Surrogate-model predictions

| Formula | Symmetry | Case | Method | Migration barrier [eV] |
|---|---|---|---|---|
| wurtzite BeO | - | interstitial Br diffusion, q=+1 | ML-r2SCAN | 1.57 |
| GaSb | F-43m | Mo migration by the interstitial mechanism, zinc-blende, charge 0 | ML-predicted HSE06 | 1.09 |